Formula & Space group & Functional & Result \\
\hline
In0.125Ga0.875As/Al0.1875Ga0.8125As0.75Sb0.25 on AlP0.6875Sb0.3125(001) & - & ML-HSE06 + spin-orbit coupling & predicted band gap of In$_{0.125}$Ga$_{0.875}$As 1.06 eV \\
Os2C12As & P-3m1 & ML-r2SCAN & theoretical density 5.96 g cm⁻³ \\
BaCa$_{2}$Ag$_{3}$ & P4/mmm & ML-r2SCAN & hydrostatic bulk modulus 34 GPa \\
Ga$_{2}$TaPt$_{3}$Sb$_{3}$ & Cc & ML-r2SCAN & theoretical density 11.2 g cm⁻³ \\